Li2AlCl4 in C2/c; ML-r2SCAN+U; hole mass: 5 m_e
Na2SrCr2O8 in R-3m; ML-r²SCAN; hole mass: 3.1 m_e